Formula & Space group & Case & Functional & Remark & Result \\
\hline
Pd$_2$TeO$_6$ & P4$_2$/mnm, No. 136 & - & ML-r2SCAN & - & rigidity modulus 68 GPa \\
Ni2VSe4 & P-42m & (100) surface & an ML model of the study of adsorption in HSE06 (starting from r2SCAN's structures) & - & hybrid-DFT (HSE06) adsorption energy for *H 0.08 eV \\
Rh3Al on amorphous HfO2 with 7 O/nm² between them & - & - & ML-r2SCAN & a learned potential made the glass & unrelaxed work of separation 3.31 J/m^2 \\
Cu$_2$MgBr$_4$ & I4$_1$/a, No. 88 & interchange of one Mg atom and one Cu atom, charge: 0 & ML-r2SCAN+U & - & formation energy of a close antisite pair 0.76 eV \\
Pt$_6$Pd$_3$S$_{10}$ & Fm-3m, No. 225 & sulfur hopping between interstitial positions, path: the easiest & ML-r2SCAN on a learned potential's paths & - & E$_m$ 0.72 eV \\
SnPd$_6$Y$_2$ & P-3m1, No. 164 & - & ML-r2SCAN & - & formation enthalpy -0.78 eV atom⁻¹ \\
MoIn$_2$BaO$_5$ & R-3m, No. 166 & interstitial oxygen (O$_\text{i}$) & ML-r2SCAN with HSE06 band edges & further charges may be stable & (-/0) charge transition level above the VBM 0.70 eV \\
RbSbMn2S6 & P21 & - & ML-r2SCAN+rVV10 & - & effective hole mass 3.9 mₑ \\
amorphous Si63As8Te29 & - & - & ML-r2SCAN with HSE06's shift & a learned potential made the glass; this method failed a lab check & estimated Tauc optical gap 1.04 eV \\
Sc$_3$Ga$_5$O$_{12}$ & P1, No. 1 & temperature: 300 & ML-r2SCAN & - & average LTC at 300 K excluding isotope scattering, from r2SCAN Boltzmann transport calculations 9.2 W/mK \\
Au$_3$Ni & I4/mmm, No. 139 & interchange of one Au atom and one Ni atom, charge: 0 & ML-r2SCAN & - & formation energy of a close antisite pair 0.05 eV \\
ZrRuCoIn & F-43m & Co and Ru on each other's sites, charge: 0 & ML-r2SCAN & - & formation energy of a close antisite pair -0.04 eV \\